RhPt2SeS (C2), (20-1) slab / ML-r²SCAN+rVV10 / vacuum work function: 5.21 eV
TaFe2Te2 bilayer / ML-r²SCAN+rVV10 (remark: this method failed a lab check) / work of adhesion: 0.370 J m-2
WAu3SbTe3 (R3m) / ML-r²SCAN+rVV10 / effective mass of holes: 0.47 m_e
Sn3Y2Ca3 (P63/mcm), (10-10) slab / ML-DFT (r2SCAN) / vacuum work function: 3.11 eV
interface between a-Ca0.6Si0.4O1.4 and GaAs / ML-r²SCAN with hybrid band edges (remark: a learned potential made the glass; this method failed a lab check) / electron injection barrier: 2.49 eV
BiAsO4 (P31m), (10-10) slab / ML-DFT (r2SCAN) / IP: 7.15 eV
Sr8Ti4BaKO24 (C2/m), (001) slab / ML-DFT (r2SCAN) / surface energy: 0.45 J m-2
InLi8 (I4/mmm) / ML-DFT (r2SCAN) / bulk modulus B: 18.0 GPa
amorphous Ag69Ga31 oxide / ML-r²SCAN+rVV10 (remark: a learned potential made the glass) / mass density: 6.77 g cm⁻³
Sc6Ge2PSe3 (C2/m) / ML-DFT (r2SCAN) / estimated E_gap: 0.00 eV
Cu2Ga3MnS6 (P321), (01-11) slab / ML-DFT (r2SCAN) / IP: 5.32 eV
C18H13Br2Cl (C2) / ML-r²SCAN+rVV10 / me*: 5.1 m_e
AuPb2 contact on GaN(000-1) / ML-r²SCAN with HSE06 band edges (remark: this method failed a lab check) / n-type barrier height: 2.10 eV
VCsOH4 (Pbca) / ML-hybrid DFT (HSE06) / estimated E_gap: 3.50 eV
K2LiSn4 (P-1) / ML-DFT (r2SCAN) / estimated E_gap: 0.59 eV
TiSi on amorphous ZrO2 with 2 O/nm² between them / ML-DFT (r2SCAN) (remark: a learned potential made the glass) / ideal work of separation with unrelaxed surfaces: 3.19 J m-2
PtSi(101)/ErMg(100) / ML-r²SCAN+rVV10 (remark: this method failed a lab check) / interfacial work of separation: 3.67 J m-2
HfGe2F8 (C2/m) / ML-r²SCAN+U+rVV10 / effective mass of holes: 2.75 m_e
Rb2O(110)/NaN3(01-12) / ML-r²SCAN+rVV10 (remark: this method failed a lab check) / interfacial work of separation: 0.44 J m-2
crystalline VRe on a-Al2O3, with 7 interfacial O atoms per nm² / ML-DFT (r2SCAN) (remark: a learned potential made the glass) / ideal work of separation with unrelaxed surfaces: 2.00 J m-2
In5Mg2AsB2 (P4/mbm), B vacancy diffusion, path: the easiest / ML-r²SCAN on a learned potential's paths / migration energy barrier: 1.66 eV
Ge–Si–Se glass (41 at.% Ge, 24 at.% Si and 35 at.% Se) / ML-r²SCAN+rVV10 (remark: a learned potential made the glass) / Young's modulus: 51.3 GPa
amorphous Ge89Y11 oxynitride with 36% N / ML-DFT (r2SCAN) (remark: a learned potential made the glass) / energy of formation: -1.65 eV per atom
Dy2ZrS5 (Pnma) / ML-DFT (r2SCAN) / me*: 0.78 m_e